Properties predicted by machine learning for possibly hypothetical materials

formula, symmetry, case, functional, ionisation energy [eV]
tetragonal ZrV4Sn2PbS12, I-4, (1 0 0)-oriented surface, ML-r2SCAN, 5.22